crystal, symmetry, case, method, remark, formation energy with Fermi level in mid gap [eV]
Hg2BeSiSe4, "I-4, #82", "Hg vacancy (V_Hg), at the chemical potential limit most favorable to the defect", ML-r2SCAN with HSE06 band edges, further charges may be stable, 0.49
chalcopyrite GaAlN2, -, "Mn incorporated on the Ga sublattice (Mn_Ga), at the chemical potential limit most favorable to the defect", ML-r2SCAN with HSE06 band edges, further charges may be stable, 1.26